Estimated by a model fitted to DFT

Task: estimate the ML-r2SCAN+rVV10 result for Sn(100) on a MoC(10$\bar{1}$0) substrate (remark: this method has passed no lab check, and failed one on pairs that react).
Answer: interfacial work of separation 1.97 J/m²